Machine-learning estimates for materials that may not exist (not calculations):

When Ge–Sb–Se glass (31 at.% Ge, 50 at.% Sb and 19 at.% Se) is calculated with ML-r²SCAN+rVV10 (remark: a learned potential made the glass), the average CN is 3.
When Ge–Te–S glass (44 at.% Ge, 13 at.% Te and 43 at.% S) is calculated with ML-r²SCAN+rVV10 (remark: a learned potential made the glass), the average CN is 3.
When Ge–As–S glass (17 at.% Ge, 34 at.% As and 49 at.% S) is calculated with ML-r²SCAN+rVV10 (remark: a learned potential made the glass), the average CN is 3.
We ran ML-r²SCAN+rVV10 on Na–Ge–Te–S glass (13 at.% Na, 16 at.% Ge, 28 at.% Te and 43 at.% S) (remark: a learned potential made the glass) and found that its average CN is 3.
We ran ML-DFT-r2SCAN on glassy Ni–Ta–Si (79 at.% Ni, 2 at.% Ta and 19 at.% Si) (remark: a learned potential made the glass) and found that its average CN is 12.
When Zr–Ti–N glass (65 at.% Zr, 20 at.% Ti and 15 at.% N) is calculated with ML-DFT-r2SCAN (remark: a learned potential made the glass), the average CN is 11.
When Ge–Te–S glass (11 at.% Ge, 17 at.% Te and 72 at.% S) is calculated with ML-r²SCAN+rVV10 (remark: a learned potential made the glass), the average CN is 2.
When Si₀.₅C₀.₅:H glass (42 at.% H, mass density 1.849 g cm⁻³) is calculated with ML-r²SCAN+rVV10 (remark: a learned potential made the glass; the potential biases the coordination), the average CN is 4.
We ran ML-r²SCAN+rVV10 on In–As–Se glass (17 at.% In, 11 at.% As and 72 at.% Se) (remark: a learned potential made the glass) and found that its average CN is 3.
When As–Se–S glass (47 at.% As, 45 at.% Se and 8 at.% S) is calculated with ML-r²SCAN+rVV10 (remark: a learned potential made the glass), the average CN is 2.
When glassy Co–Al–Si (58 at.% Co, 22 at.% Al and 20 at.% Si) is calculated with ML-DFT-r2SCAN (remark: a learned potential made the glass), the average CN is 12.
We ran ML-DFT-r2SCAN on amorphous Ta44B48Ge8 (remark: a learned potential made the glass) and found that its average CN is 10.